These calculated values have been blurred a little, so none is exact.

As for the P-3m1 TiSe2(0001)/F-43m CdTe(110) interface (remark: this method failed a lab check: a barrier's change between two metals on one substrate), the hole injection barrier with approximate r²SCAN+rVV10 with HSE06 band edges comes out at about 0.06 eV.
Applied to palladium diffusing interstitially in wurtzite ZnO (q=+1, unpaired electrons: 1), approximate r²SCAN gives the ΔEm for migration in the (0 0 1) plane as about 0.18 eV.
The approximate r²SCAN with HSE06 band edges hole injection barrier for BeCu on β-Ga2O3(100) (remark: this method failed its lab check) is about 3.55 eV.
Q: What is the approximate HSE metastable (0/1+) level relative to the valence band maximum for a complex of an interstitial hydrogen atom and an interstitial hydrogen atom (H_i–H_i) in zircon (ZrSiO4)? A: 2.32 eV.
The metastable (5-/4-) level relative to the valence band maximum that approximate PBE0 assigns to a complex of a tungsten dopant on a hafnium site and a magnesium dopant on a hafnium site (W_Hf–Mg_Hf) in ordered Hf0.5Zr0.5O2 (Pc, ordered alloy) (remark: some electrons of Mg_Hf–W_Hf(-5) may be the host's own; Mg_Hf–W_Hf(-5) may not be converged) is 5.52 eV.
If you need the binding energy (> 0 is attractive) for Fermi level in the middle of the gap for Al on Si's site next to interstitial Li in α-quartz SiO2 (P3221), approximate HSE gives about 1.22 eV.
In the case of a complex of a chlorine dopant on an oxygen site and an aluminum dopant on a zinc site (Cl_O–Al_Zn) in zincite (ZnO), the lowest energy found at a separation of 3.79 Å relative to the nearest-neighbor pair (charge state +2) from approximate r²SCAN is about -0.7 eV.
If you need the binding energy (> 0 is attractive) for Ca_Hf′′ + W_Hf^{•} ⇌ (Ca_Hf-W_Hf)′ for a complex of a tungsten dopant on a hafnium site and a calcium dopant on a hafnium site (W_Hf–Ca_Hf) in monoclinic HfO2 (P21/c), approximate r²SCAN gives 0.61 eV.
